Approximate values: calculated results with some random noise added.

Modelling tetragonal MoO2(101)/rhombohedral Zr3O(0001) with approximate r2SCAN+rVV10, one finds that the work of separation is about 4.20 J/m².
With approximate r2SCAN, the segregation energy per defect for a Σ3(111) twin boundary in W with C occupying interstitial position 1 is -2.6 eV.
Based on approximate HSE06, the top of the highest hop in which the guest moves for diffusion of the N(Se)-V(Se) complex in bulk 2H-tungsten(IV) selenide (P63/mmc, charge state +1) is estimated at 3.60 eV.
For a system consisting of Si on Zr's site next to Y on Zr's site in monoclinic ZrO2 (P21/c), the approximate HSE06 binding energy (positive if they attract) (between neutral defects) is about 0.41 eV.
In the approximate r2SCAN (VASP, relaxed, spin orbit: False) description of Sb for Si in the film (site 10, with 7 Ti and 1 Si as neighbours) at a contact of amorphous Ti0.50Si0.50 on Si, sample 27, the shift of the electron barrier is about 0.0 eV.
System: a substitutional Ga impurity at the In site adjacent to a native O interstitial in c-diindium trioxide (remark: Ga_In–O_i(-2) is lower with its parts further apart; at or just beyond a band edge in HSE06); functional: approximate HSE06; transition level above valence band (0/-2): 2.54 eV.
For a substitutional Mg impurity at the Hf site adjacent to interstitial H in hafnium(IV) oxide (Pca21) (remark: the host may rearrange around Mg_Hf–H_i(+1); the host may rearrange around Mg_Hf(0)), the binding energy (positive if they attract) (Mg_Hf(0) + H_i(+1) → Mg_Hf–H_i(+1)) at the approximate r2SCAN level of theory is about 0.60 eV.
System: substitutional Fe on the Al or Ga site at the AlAs/GaAs(001) heterointerface (incorporated dose: 1.56x10^14 at/cm2); functional: approximate HSE06; segregation energy (from the interior of GaAs): about 0.03 eV.
With exchange and correlation described by approximate HSE06, the binding energy (positive if they attract) (between neutral defects) for a substitutional Mg impurity at the Al site adjacent to interstitial H in θ-aluminum(III) oxide is 5.8 eV.
The value we adopt for the approximate HSE06 binding energy (positive if they attract) (between neutral defects) of a substitutional S impurity at the O site adjacent to a substitutional Sn impurity at the Si site in quartz (silicon(IV) oxide) (P3221) is 0.70 eV.
Method: approximate r2SCAN; property: upper bound on the migration barrier (in all three dimensions); structure: Ga(i) migration in wurtzite beryllium monoxide (P63mc, charge state +3); value: about 3.04 eV.
Entry for a substitutional Al impurity at the Ti site adjacent to a substitutional F impurity at the O site in tetragonal strontium titanium trioxide (I4/mcm) (remark: sensitive to the host's soft mode; the perfect host can distort, which the reference lacks): approximate HSE06 transition level above valence band (+1/0) = about 0.9 eV.
Question: For β-Ga0.5Al1.5O3/β-Ga0.75Al1.25O3 grown on β-Al0.75Ga1.25O3(−201), what is the electron barrier from the first layer into the second in approximate dielectric-dependent hybrid with spin–orbit coupling? Answer: -0.09 eV.
Method: approximate r2SCAN; property: lowest energy found relative to the nearest pair (charge +3, 4.83 Å apart); structure: a substitutional Nb impurity at the Sn site adjacent to an O vacancy in rutile tin(IV) oxide; value: about -0.09 eV.
Question: For Pt(i) migration in orthorhombic disilicon dinitride oxide (Cmc21, charge state 0), what is the upper bound on the migration barrier (within the (1 0 0) plane) in approximate r2SCAN? Answer: 3.34 eV.
If approximate r2SCAN is used for a substitutional F impurity at the O site adjacent to a substitutional Si impurity at the Hf site in ordered Hf0.5Zr0.5O2 (Pc, atomically ordered alloy) (remark: some electrons of F_O–Si_Hf(-3) may be the host's own; some electrons of F_O–Si_Hf(-5) may be the host's own; F_O–Si_Hf(-5) may not be converged), the resulting transition level above valence band (-3/-5) is about 4.62 eV.
